Surrogate-model predictions

Task: estimate the estimated HSE06 result for the Y_Si substitutional defect as a nearest neighbour of the N_i defect in 4H-SiC.
Answer: binding energy of the neutral pair 1.5 eV

Task: estimate the ML-estimated HSE06 result for interstitial Na beside an extra, interstitial Cr atom in monoclinic HfO2 [P21/c].
Answer: binding energy for all-neutral constituents 1.15 eV